Estimates, from a fitted model

Columns: ML-estimated coefficient of thermal conductivity [W/(cm K)]; ML-estimated melting point [kelvins]; ML-estimated linear thermal expansion coefficient [10⁻⁶/K]; ML-estimated bulk modulus [GPa]; ML-estimated highest zone-center phonon frequency [cm⁻¹]
Na3Cu2F7: 0.0227 990 21.3 48.1 557
SnHgS2: 0.0174 840 18.9 26.9 314
Si3Bi4S12 (#220): 0.0104 1100 11.1 31.8 563
Y2Se3O9: 0.0218 1000 18.1 30.2 887
KSr4N2F3: 0.0142 1400 17.3 55 500
Sr4Al6Se13: 0.0128 1400 13.3 37.0 411
Ba0.73Sr0.27SnO3: 0.0393 2000 9.7 167 735
TiPt2Se6: 0.0388 1300 12.2 44.6 272
Cd0.35Zn0.65S: 0.051 1600 6.5 71 336
ZrK2TlS4: 0.0085 1200 22.8 29.3 363
Ca3Si2P4: 0.0393 1600 10.7 61 498
CeWClO3: 0.0297 1700 11.0 83 761
CdFe3Br8: 0.0132 810 21.8 20.6 242
Te6Br2Se11: 0.0078 590 25.2 22.2 245
Cs6Ho21Se34I: 0.0112 1900 14.0 38.8 218
CuSeO2: 0.0199 760 15.8 43.7 758
PrSbS2O: 0.0171 1300 14.5 60 494
Eu2WO6: 0.0434 2000 7.4 141 822
Cu0.55Ag0.4In0.4Nb0.6Te2: 0.0111 1000 13.0 27.7 241
HgSnAs2: 0.0286 810 5.1 60 229
SrCo3O6: 0.0409 1600 10.8 101 750
SrGa2SiS6: 0.0096 1300 10.7 45.9 550
stannic chloride: 0.0125 290 28.6 8.1 402
Mg2FeO3F: 0.064 1700 9.9 138 724